# Neural-network predictions (not first-principles results)

RhRb2F4 (P21/c, monoclinic), at 300 kelvin
functional: ML-r2SCAN+U
median mean free path (MFP) of heat-conducting phonons: 8.9 nm

Mg6Ge2Si (Immm), at 300 K
functional: ML-DFT-r2SCAN
median mean free path (MFP) of heat-conducting phonons: 32.1 nm

CuY2Si4O12 (P-1, triclinic), at 300 kelvin
functional: ML-DFT-r2SCAN
median mean free path (MFP) of heat-conducting phonons: 24.5 nm

Ca2La3TmO8 (P1), at 300 K
functional: ML-DFT-r2SCAN
median mean free path (MFP) of heat-conducting phonons: 37 nm

IrPdSr2O6 (P-3m1, trigonal), at 300 kelvin
functional: ML-DFT-r2SCAN
median mean free path (MFP) of heat-conducting phonons: 14.4 nm

PdSe2 (P21/c, monoclinic), at 300 kelvin
functional: ML-DFT-r2SCAN
median mean free path (MFP) of heat-conducting phonons: 49 nm

UScAlO6 (P-31c, trigonal), at 300 kelvin
functional: ML-DFT-r2SCAN
median mean free path (MFP) of heat-conducting phonons: 45 nm

ordered CaSe0.75S0.25 (R3m, rhombohedral), at 300 kelvin
functional: ML-r2SCAN+rVV10
median mean free path (MFP) of heat-conducting phonons: 24.2 nm

TcCuSe4 (P21/c, monoclinic), at 300 kelvin
functional: ML-DFT-r2SCAN
median mean free path (MFP) of heat-conducting phonons: 19.8 nm

PdCs2Cl4 (P4/mmm, tetragonal), at 300 kelvin
functional: ML-r2SCAN+rVV10
median mean free path (MFP) of heat-conducting phonons: 13.1 nm

TaAsSe4 (C2/m, monoclinic), at 300 kelvin
functional: ML-r2SCAN+rVV10
median mean free path (MFP) of heat-conducting phonons: 30.1 nm

Cd4WSe3O16 (P-1), at 300 K
functional: ML-DFT-r2SCAN
median mean free path (MFP) of heat-conducting phonons: 9.9 nm

Li2SiB12C (C2/c), at 300 K
functional: ML-DFT-r2SCAN
median mean free path (MFP) of heat-conducting phonons: 87 nm

GaTaO4 (P2/c), at 300 K
functional: ML-DFT-r2SCAN
median mean free path (MFP) of heat-conducting phonons: 37 nm

TeGeO3 (C2/c), at 300 K
functional: ML-r2SCAN+U
median mean free path (MFP) of heat-conducting phonons: 13.5 nm

InMgZnTe3 (Cm, monoclinic), at 300 kelvin
functional: ML-r2SCAN+rVV10
median mean free path (MFP) of heat-conducting phonons: 100 nm

Co6Zn4MgO16 (Cm, monoclinic), at 300 kelvin
functional: ML-r2SCAN+U
median mean free path (MFP) of heat-conducting phonons: 119 nm

Zn2SnSiN4 (I-4), at 300 K
functional: ML-DFT-r2SCAN
median mean free path (MFP) of heat-conducting phonons: 338 nm

LiBaMgSiN3 (C2/m), at 300 K
functional: ML-DFT-r2SCAN
median mean free path (MFP) of heat-conducting phonons: 26.8 nm

AlIn2CuO5 (P-6m2, hexagonal), at 300 kelvin
functional: ML-DFT-r2SCAN
median mean free path (MFP) of heat-conducting phonons: 98 nm

Ga2Ca3Na2F14 (I213, cubic), at 300 kelvin
functional: ML-DFT-r2SCAN
median mean free path (MFP) of heat-conducting phonons: 7.2 nm

Ga2Zn2CaC4 (Cm, monoclinic), at 300 kelvin
functional: ML-DFT-r2SCAN
median mean free path (MFP) of heat-conducting phonons: 35.0 nm

YCoTeO6 (P42nm, tetragonal), at 300 kelvin
functional: ML-r2SCAN+U
median mean free path (MFP) of heat-conducting phonons: 45 nm

Mg2BaO4 (Pnma, orthorhombic), at 300 kelvin
functional: ML-DFT-r2SCAN
median mean free path (MFP) of heat-conducting phonons: 20.5 nm